Surrogate-model predictions

estimated r²SCAN+rVV10 predicts that Fd-3m C(111) on Pn-3m Cu2O(110) has an ideal work of separation of 1.3 J m-2. estimated r²SCAN+rVV10 predicts that Immm Ti3B4(001) grown on Fm-3m Au(111) has an ideal work of separation of 3.2 J m-2.